single-layer MoTe2 in contact with WSi2(110) by ML-r2SCAN+rVV10 => unrelaxed work of separation W_sep 0.99 J/m^2
single-layer MoSSe (Se side down) in contact with Cd(10-10) by ML-r2SCAN+rVV10 => unrelaxed work of separation W_sep 0.43 J/m^2
single-layer WSe2 in contact with TaC(100) by ML-r2SCAN+rVV10 => unrelaxed work of separation W_sep 0.60 J/m^2
monolayer HfS2 on Cu(111) by ML-r2SCAN+rVV10 => unrelaxed work of separation W_sep 0.96 J/m^2
single-layer ZrSe2 in contact with Cu(110) by ML-r2SCAN+rVV10 => unrelaxed work of separation W_sep 1.13 J/m^2
single-layer PtTe2 in contact with Pb(111) by ML-r2SCAN+rVV10 => unrelaxed work of separation W_sep 0.53 J/m^2
single-layer SnS in contact with TaSe2 by ML-r2SCAN+rVV10 => unrelaxed work of separation W_sep 0.38 J/m^2
single-layer α-In2Se3 (tetrahedral In down) in contact with NiSi2(111) by ML-r2SCAN+rVV10 => unrelaxed work of separation W_sep 0.29 J/m^2
monolayer Bi2Te3 on Co(0001) by ML-r2SCAN+rVV10 => unrelaxed work of separation W_sep 1.39 J/m^2
single-layer α-In2Se3 (octahedral In down) in contact with VSe2 by ML-r2SCAN+rVV10 => unrelaxed work of separation W_sep 0.25 J/m^2
single-layer h-BN in contact with RhTe2 by ML-r2SCAN+rVV10 => unrelaxed work of separation W_sep 0.25 J/m^2
monolayer InSe on Pb(111) by ML-r2SCAN+rVV10 => unrelaxed work of separation W_sep 0.35 J/m^2
single-layer HfSe2 in contact with Ir(111) by ML-r2SCAN+rVV10 => unrelaxed work of separation W_sep 1.15 J/m^2
single-layer PtTe2 in contact with Cu3Au(111) by ML-r2SCAN+rVV10 => unrelaxed work of separation W_sep 1.16 J/m^2
single-layer MoSi2N4 in contact with NiAl(110) by ML-r2SCAN+rVV10 => unrelaxed work of separation W_sep 0.33 J/m^2
monolayer HfS2 on In(001) by ML-r2SCAN+rVV10 => unrelaxed work of separation W_sep 0.45 J/m^2
single-layer GeS in contact with NiTe2 by ML-r2SCAN+rVV10 => unrelaxed work of separation W_sep 0.36 J/m^2
monolayer PtTe2 on PtTe by ML-r2SCAN+rVV10 => unrelaxed work of separation W_sep 0.45 J/m^2
single-layer MoSSe (S side down) in contact with As(01-12) by ML-r2SCAN+rVV10 => unrelaxed work of separation W_sep 0.39 J/m^2
single-layer BiOI in contact with Tl(10-10) by ML-r2SCAN+rVV10 => unrelaxed work of separation W_sep 0.32 J/m^2
monolayer SnSe2 on Bi(0001) by ML-r2SCAN+rVV10 => unrelaxed work of separation W_sep 0.37 J/m^2
monolayer α-In2Se3 (octahedral In down) on Fe(110) by ML-r2SCAN+rVV10 => unrelaxed work of separation W_sep 3.93 J/m^2
single-layer arsenene in contact with VTe2 by ML-r2SCAN+rVV10 => unrelaxed work of separation W_sep 0.26 J/m^2
single-layer HfSe2 in contact with ZrC(100) by ML-r2SCAN+rVV10 => unrelaxed work of separation W_sep 0.69 J/m^2
single-layer Bi2Se3 in contact with Rh(111) by ML-r2SCAN+rVV10 => unrelaxed work of separation W_sep 1.67 J/m^2
single-layer PtS2 in contact with IrO2(110) by ML-r2SCAN+rVV10 => unrelaxed work of separation W_sep 0.52 J/m^2
monolayer GeSe on Co(0001) by ML-r2SCAN+rVV10 => unrelaxed work of separation W_sep 2.50 J/m^2
monolayer phosphorene on Sn(100) by ML-r2SCAN+rVV10 => unrelaxed work of separation W_sep 0.46 J/m^2
single-layer Bi2Se3 in contact with Al(110) by ML-r2SCAN+rVV10 => unrelaxed work of separation W_sep 1.12 J/m^2
monolayer PdSe2 on AuAl2(111) by ML-r2SCAN+rVV10 => unrelaxed work of separation W_sep 2.08 J/m^2
single-layer ZrNCl in contact with ZrSiSe by ML-r2SCAN+rVV10 => unrelaxed work of separation W_sep 0.23 J/m^2